Surrogate-model predictions

Task: estimate the ML-predicted HSE06 result for a single C interstitial adjacent to the Si_Ga substitutional defect in zinc-blende GaP (space group F-43m).
Answer: binding energy in the neutral charge state 1.78 eV

Task: estimate the ML-HSE06 result for P occupying one O site in the first coordination shell of the Si-on-Ce substitution in ceria (CeO2) (space group Fm-3m).
Answer: neutral-state association energy 1.58 eV

Task: estimate the surrogate HSE06 result for Fe on C's site next to a vacancy of C in 4H-SiC.
Answer: complex binding energy for total charge +2 1.64 eV

Q: What does ML-estimated r2SCAN give for I_Rh bound to a nearest-neighbour Rh vacancy in fcc Rh?
A: The migration barrier is 1.68 eV.

Q: What does ML-estimated HSE06 give for the first-neighbour pair formed by one Sn atom in place of a host Al atom and Si on the Al sublattice in sapphire (Al2O3)?
A: The energy released by the reaction Si_Al(+1) + Sn_Al(-1) → Si_Al–Sn_Al(0) is 0.69 eV.

Task: estimate the ML-HSE06 result for interstitial H next to an extra, interstitial Li atom in wurtzite GaN (space group P63mc).
Answer: complex binding energy, H_i(+1) + Li_i(+1) → H_i–Li_i(+2) -0.23 eV

Q: What does ML-estimated HSE06 give for Sc substituting for Hf beside a Mo_Hf substitution in monoclinic HfO2 (space group P21/c)?
A: The binding energy of the pair in charge state -1 is 0.05 eV.

Q: What does ML-predicted HSE06 give for a P_O substitution paired with a K_i interstitial in α-quartz SiO2 (remark: shallow levels aren't counted)?
A: The energy of the +3/+2 transition below the conduction band bottom is 7.14 eV.

Q: What does surrogate HSE06 give for one Ca atom in place of a host In atom paired with the C_O substitutional defect at nearest-neighbour distance in bixbyite In2O3 (space group Ia-3)?
A: The binding energy (attraction positive) for C_O(+6) + Ca_In(-1) → C_O–Ca_In(+5) is 3.18 eV.

Q: What does ML-estimated HSE06 give for a nearest-neighbor pair of a K_i interstitial and C replacing an O atom in β-Ga2O3?
A: The pair binding energy at total charge -1 is 1.1 eV.

Task: estimate the surrogate HSE06 result for As on N's site next to Y on Al's site in wurtzite AlN.
Answer: association energy for As_N(+3) + Y_Al(0) → As_N–Y_Al(+3) 0.81 eV

Task: estimate the estimated HSE06 result for the Y_Hf-F_i complex in HfSiO4 (space group I41/amd).
Answer: binding energy with the Fermi level at mid-gap -0.08 eV

Task: estimate the estimated HSE06 result for the Ni interstitial as a nearest neighbour of one Be atom in an interstitial position in silicon (remark: shallow levels aren't counted).
Answer: location of ε(+2/0) above the valence band edge 0.41 eV

Q: What does surrogate HSE06 give for a nearest-neighbor pair of Re replacing a B atom and C substituting for N in c-BN?
A: The binding energy (positive if they attract) (C_N(-1) + Re_B(+2) → C_N–Re_B(+1)) is 2.44 eV.

Task: estimate the ML-predicted HSE06 result for a complex of gallium on the zinc site and magnesium on the zinc site in wurtzite ZnO.
Answer: binding energy at E_F = the valence band's top -0.02 eV

Q: What does ML-HSE06 give for substitutional Ge on the Be sublattice paired with a missing O atom in alpha-BeO (remark: shallow levels aren't counted)?
A: The position of the -1/-2 level above the VBM is 7.55 eV.

Task: estimate the surrogate HSE06 result for a Si_Zr substitution next to a Na atom at an interstitial site in monoclinic ZrO2 (space group P21/c).
Answer: equilibrium binding energy at mid-gap 0.76 eV

Q: What does ML-estimated HSE06 give for Te on the As sublattice next to the Ca_Ga substitutional defect in ZB GaAs?
A: The neutral complex dissociation energy is 1.78 eV.

Q: What does ML-estimated HSE06 give for Bi on Ge's site next to Sc on Si's site in zinc-blende SiGe (an ordered alloy)?
A: The binding energy (positive if they attract) (Fermi level at mid-gap) is 0.52 eV.

Task: estimate the ML-HSE06 result for the nearest-neighbour configuration of an interstitial H atom and one Be atom in place of a host W atom in bulk 2H-WSe2 (remark: shallow levels aren't counted).
Answer: transition level above valence band (0/-1) 0.12 eV

Task: estimate the ML-HSE06 result for the Ga_La-Mn_i complex in hexagonal La2O3 (remark: shallow levels aren't counted).
Answer: +6/+5 ionization level above the VBM 0.13 eV

Q: What does surrogate HSE06 give for He interstitial carrying total charge -2 in Si2N2O (space group Cmc21) (orthorhombic)?
A: The kinetic barrier to long-range diffusion is 0.8 eV.

Task: estimate the ML-estimated HSE06 result for a nearest-neighbor pair of a Mn_i interstitial and a missing Ge atom in α-quartz GeO2 (remark: shallow levels aren't counted).
Answer: E(+1/0) − E_VBM 2.85 eV

Q: What does ML-estimated HSE06 give for zirconium at an oxygen site beside phosphorus replacing a zirconium atom in HfZrO4 (space group Pc) (an ordered alloy)?
A: The pair binding energy at total charge +5 is 1.94 eV.

Q: What does ML-predicted HSE06 give for the nearest-neighbour pair of a single N atom replacing O and substitutional P on the Ti site in anatase (TiO2) (remark: shallow levels aren't counted)?
A: The +6/0 level, VBM-referenced is 2.15 eV.

Q: What does ML-predicted r2SCAN give for Be(i)(+2) in ZnSe (space group F-43m) (zinc-blende)?
A: The rate-limiting migration barrier is 0.72 eV.

Task: estimate the estimated HSE06 result for a single Ca atom replacing Mg as a nearest neighbour of a single Mn interstitial in rock-salt MgO (remark: shallow levels aren't counted).
Answer: ε(0/-1) above the valence band maximum 6.08 eV